# Neural-network predictions for materials that may not exist

compound	method	remark	result
non-crystalline Si0.87Li0.09Zr0.04O1.865	ML-r²SCAN+rVV10	a learned potential made the glass	tensile modulus 66 GPa
GaAs0.5625Sb0.4375/Al0.875Ga0.125As0.9375P0.0625 on InP(110)	ML-HSE06+SOC	this method failed a lab check	conduction band offset (second layer relative to the first layer) 0.30 eV